ML estimates for possibly hypothetical materials (not first-principles results).

Formula  Symmetry  Case  Method  Remark  Result
C2/m Hf2Te(100) on R-3 La4Ti3O12(10-14)  -  -  ML-r2SCAN+rVV10 with HSE06 band edges  this method failed a lab check  n-type barrier height 0.5 eV
Ba4PaAu3O12  R-3m  -  ML-r²SCAN  -  effective mass of electrons 5 m0
Na4Sr4Cr4Br6O15  C2  -  ML-r2SCAN and r2SCAN+rVV10  -  ε_s 8
Y2Lu3Bi5S15  P2_1/m  Bi-on-Lu antisite defect (BiLu), under the most favorable growth conditions for the defect  ML-r2SCAN+rVV10 with HSE06 band edges  further charges may be stable  formation energy for E_F in the middle of the band gap 0.1 eV
In4PbBi3  P4mm  -  ML-r2SCAN+rVV10  -  rigidity modulus 11 GPa
RbNaCF6  Pna21  -  ML-r²SCAN  -  enthalpy of formation -2.5 eV/atom
(130) GeCa2ZnO4 surface  Cmcm  from the bulk band edges  ML-HSE06  -  ionization potential (IP) 4.3 eV
Ca3Mg2Si3O11  P-1  -  ML-r2SCAN+rVV10  without LO-TO splitting  highest Γ-point phonon frequency 1028 cm-1
(110) Ca4RhPd surface  C2/c  -  ML-r²SCAN  -  WF 2.6 eV
Ge channel with an Y0.8Ga0.2O1.5 dielectric  -  -  ML-r2SCAN with hybrid band edges  a learned potential made the glass; this method failed a lab check  electron tunneling barrier 2.3 eV
GaAlP2  I-42d  at 300 K  ML-r²SCAN  -  lattice contribution to thermal conductivity in the isotopically pure limit 48 W/(m K)
FeTa3O9  Pmc2_1  H interstitial defect (H_i)  an ML model of the study of a defect (r2SCAN, against HSE06's band edges)  further charges may be stable  defect formation enthalpy at mid-gap E_F under the growth conditions most favourable to the defect -0.4 eV